CaCdFeAlO5 (space group P212121, #19) | ML-DFT (r2SCAN) | mean electron effective mass 5.6 electron masses